rhombohedral intermetallic TaPd3 (R3m) by ML-DFT-r2SCAN => rigidity modulus 83 GPa
tetragonal Sc3Ir5B2 (scandium iridium boride) (P4/mbm), (111) surface by ML-DFT-r2SCAN => workfunction 4.05 eV
rhombohedral ZnGaPS (R3m), point defect Ge_P by an ML model of the study of a defect (r2SCAN, against HSE06's band edges, with one trapped carrier's self-interaction removed) (remark: further charges may be stable) => E_form (mid-gap Fermi level, growth conditions favoring the defect) 0.50 eV
hafnium diselenide monolayer on a vanadium ditelluride electrode by ML-r2SCAN+rVV10 with HSE06 band edges (remark: this method failed a lab check) => electron barrier height 0.27 eV
cubic Cs2In9Ga3Bi20N6 (P-43m) by ML-r2SCAN+rVV10 => B0 37.5 GPa
junction between AlxGa1−xAs (x = 0.625) and InxGa1−xP (x = 0.125) (substrate: AlP(001)) by ML-HSE06 with spin–orbit coupling (remark: this method failed a lab check) => valence-band edge of the first layer above that of the second layer 0.29 eV
Al2Cd2Co6Te5Se2 (R3m) by ML-DFT-r2SCAN => intraband plasma frequency 0.87 eV
cubic intermetallic ThZrRu2 (Fm-3m) by ML-DFT-r2SCAN => intraband plasma frequency 4.85 eV
monoclinic Cu2MgSiPo3S (Cm), point defect Co_Mg by ML-r2SCAN+rVV10 with HSE06 band edges (remark: further charges may be stable) => acceptor level (−/0) above Ev 0.53 eV
rhombohedral CaZrN2 (calcium zirconium nitride) (R-3m), (01-18) surface by ML-DFT-r2SCAN => ΔE_C* (r2SCAN) 3.38 eV
Sr2CrPt3Au2O12 (Pmm2) by ML-DFT-r2SCAN => formation enthalpy -1.29 eV atom⁻¹
triclinic KCr5FeP6O28 (P1) by ML-r2SCAN+U => formation enthalpy -2.19 eV atom⁻¹
tetragonal Mn2TeCl2 (I-4m2) by ML-r2SCAN+rVV10 => formation enthalpy -1.12 eV atom⁻¹
βII-Li2ZnSiO4, point defect V_O by ML-r2SCAN with HSE06 band edges (remark: further charges may be stable) => acceptor level (−/0) above Ev 5.78 eV
Ta2Si on ZnTe(110) by ML-DFT-r2SCAN => specific interface energy γi 1.58 J/m^2
Cmcm HfGe2(010) on Cmcm Sr3Sn2O7(100) by ML-r2SCAN+rVV10 with HSE06 band edges (remark: this method failed a lab check) => electron barrier height -0.03 eV
amorphous calcium silicon aluminum tantalum oxide (Si/(Ca+Si+Al+Ta) = 0.21, Al/(Ca+Si+Al+Ta) = 0.18, Ta/(Ca+Si+Al+Ta) = 0.07) by ML-r2SCAN with HSE06's shift (remark: a learned potential made the glass; this method failed a lab check) => predicted Tauc optical gap 5.66 eV
amorphous SiO2/HfO2 with an oxide layer of 75% Ce and 25% Tl by ML-DFT-r2SCAN (remark: a learned potential made the glass; this method failed a lab check; the HfO2 is largely crystalline) => Vth shift -0.573 V
rhombohedral Ag3BO3 (R-3c), point defect La_Ag by ML-DFT-HSE06 (remark: further charges may be stable) => donor level (0/+) above Ev 2.02 eV
amorphous calcium zirconium oxide (Zr/(Ca+Zr) = 0.31) by ML-r2SCAN+rVV10 (remark: a learned potential made the glass) => ρ 3.74 g/cc
Pbcn MgTe2O5(001) on Fd-3m Y2Ti2O7(110) by ML-r2SCAN+rVV10 with HSE06 band edges => valence-band edge of the film above that of the substrate 1.93 eV
monoclinic YTaO4 (yttrium tantalum oxide) (C2/c), point defect V_Y[0], Y-rich conditions by ML-DFT-r2SCAN => defect formation enthalpy ΔHf 15.18 eV
orthorhombic EuGd3S4 (europium gadolinium sulfide) (Pmmm), point defect V_Eu[0], Eu-rich conditions by ML-r2SCAN+rVV10 => defect formation enthalpy ΔHf 2.11 eV
CuAlS2 (P-4m2), Mg on Cu's site, in the growth that favours it most by ML-r2SCAN with HSE06 band edges (remark: further charges may be stable) => formation energy ΔEf with the Fermi level at the center of the bandgap 0.83 eV
rhombohedral Hf5CN4 (R-3m) by ML-DFT-r2SCAN => predicted bandgap energy 0.00 eV
rhombohedral Ba9Sc2Ti6O24 (barium scandium titanium oxide) (R-3) by ML-DFT-HSE06 => predicted bandgap energy 4.36 eV
orthorhombic RbNa4LiIn2Te3As4 (P2221) by ML-DFT-HSE06 => predicted bandgap energy 1.44 eV
tetragonal Sr5Ag2O8 (strontium silver oxide) (I4/mmm) by ML-DFT-HSE06 => ε∞ 4.18
LaO2F (P4/mmm) by ML-DFT-r2SCAN => rigidity modulus 43.2 GPa
a-Ge–As–Se–S (18 at.% Ge, 46 at.% As, 6 at.% Se and 30 at.% S) by an ML model of a learned potential => ρ 3.78 g/cc
monoclinic LaNpO2(CN2) (Cm) by ML-DFT-r2SCAN => effective hole mass 17.8 m_0
BaCa2MgSc6Au (Cmcm), Mg and Sc on each other's sites, charge: 0 by ML-DFT-r2SCAN => formation energy of a close antisite pair 0.13 eV